Surrogate-model predictions for materials that may not exist (not first-principles results)

SrLu2Te4 [Pnma]
functional: ML-r2SCAN
B_0: 43.4 GPa

Cu2 Si1 Te3 [Cmc21], temperature: 300
functional: ML-r2SCAN+rVV10
isotopically pure average lattice thermal conductivity at 300 K (r2SCAN, BTE): 7.5 W/m·K

C2 S1 Sr2 [R-3m], nitrogen atom occupying a sulfur lattice site (N_S), optimal growth conditions for forming the defect
functional: ML-r2SCAN+rVV10 with HSE06 band edges
remark: further charges may be stable
defect formation enthalpy with the Fermi energy at midgap: 2.01 eV

TiCoGa5 [P4/mmm], (112) surface
functional: ML-RPBE
CO adsorption energy using the revised PBE functional of Hammer, Hansen and Nørskov: -1.58 eV

CuAl2 on Si(001), with segregated B
functional: ML-r2SCAN with HSE06 band edges
remark: this method failed a lab check
n-type Schottky barrier height: 0.64 eV

a-Ge0.1As0.13Sb0.18Se0.59
functional: ML-r2SCAN+rVV10
remark: a learned potential made the glass
Young modulus: 16.8 GPa

Cu5Ir3Pd2Rh5 intermetallic [P4/nmm]
functional: ML-r2SCAN, from the Fermi surface
mean intraband plasma frequency: 4.80 eV

NiPd6Cu intermetallic [C2/m]
functional: ML-r2SCAN
electron-phonon resistivity at 300 K: 10.2 uOhm cm

BaNi6As2 (barium nickel arsenide) [P4/mmm], (1 0 1) slab
functional: ML-RPBE
OH adsorption energy using the revised PBE functional of Hammer, Hansen and Nørskov: -0.53 eV

Ge1 O3 Pd1 [Pmma], Ge and Pd on each other's sites, charge: 0
functional: ML-r2SCAN
ΔE for site exchange of a nearby atom pair: 3.40 eV

Cd5Al6O14 (cadmium aluminum oxide) [P-1], (1 1 -1) slab
functional: an ML model of the study of adsorption in HSE06+D4 (starting from r2SCAN's structures)
CO adsorption energy (HSE06+D4): -0.83 eV

Ag2 Ge1 Mg1 Si1 [I4mm]
functional: ML-r2SCAN
B_0: 80 GPa

BaBiAl2O5F [P42/m]
functional: ML-r2SCAN
B_0: 84 GPa

Cu(I) alloy at 400 K
functional: ML-r2SCAN
Gibbs free energy of grain boundary segregation: -1.32 eV

SrZn7O8 (strontium zinc oxide) [P3m1], (11-20) slab
functional: ML-r2SCAN
surface energy γ: 0.78 J/m^2

O13 Rb9 Si2 Ti2 [P2]
functional: ML-r2SCAN
hole eff. mass: 12.6 m0